Estimates, from a fitted model

ML-estimated melting temperature T_m [K]
Li2Ge5Au3 (space group #72) | 796
intermetallic Y6Cu23 | 1211
AlV0.95Sb0.05O4 | 1490
niobium iridium selenide Nb3IrSe6 | 1609
Rh3Ba2Se2 | 1507
CsO3 | 573
cobalt boride Co3B7 | 1764
Br6Sn4S | 588
AgSbO2 | 944
Na2H7C3N4 | 436
CaBAsO5 (space group P31) | 1453
IrSbV | 1616
osmium carbide OsC2 | 2260
cesium praseodymium bromide Cs3PrBr6 | 1035
sodium niobium lead sulfide Na2Nb2PbS7 | 1084
lanthanum oxide LaO | 2674
magnesium zirconium silicide Mg6ZrSi4 | 1466
cesium selenide Cs2Se | 919
BaSc2GeSe6 | 1395
rubidium terbium chloride Rb3TbCl6 | 1073
intermetallic Au0.92Pb0.08 | 1097
tin telluride SnTe2 | 842
silver aluminum chloride Ag3AlCl6 (space group #225) | 578
intermetallic NiRh6 (space group #12) | 1909
intermetallic ErAl6Au3 | 1409
Ba2GaSiN | 1279
intermetallic Yb3Mg13Pb2 | 994
Rb2HfI6 | 990
Ti1.73Mn1.27 | 1562
rubidium gold bromide Rb2Au5Br17 | 478
NiH3O10 | 382
F6NdRb3 | 1257